# ML estimates for possibly hypothetical materials (not calculations)

Crystal  Symmetry  System  Functional  Surface energy [J/m²]
(121)-oriented orthorhombic NaTa3O8 surface  Ibam  -  ML-r²SCAN  1.18
Y7Au2Te2  Imm2  (110) surface  ML-r²SCAN  0.89
W31Hf  P-62m  (11-21) surface  ML-r²SCAN  3.67
(131)-oriented monoclinic Na2TiIn2O6 surface  C2/m  -  ML-r²SCAN  0.75